formula; space group; system; method; surface energy per unit area [J/m²]
La3Se9O4; R32; (0001) surface; ML-r2SCAN meta-GGA; 0.27
YAcGaN₃; C2/c, No. 15; (1 1 1̄) facet; ML-r2SCAN+rVV10; 1.46
Cu₁₂Si₃Te₈; Fm3̄m, No. 225; (1 0 0) facet; ML-r2SCAN meta-GGA; 0.23
BeHgZn₂S₄; P1̄, No. 2; (2̄ 2 1) facet; ML-r2SCAN meta-GGA; 0.41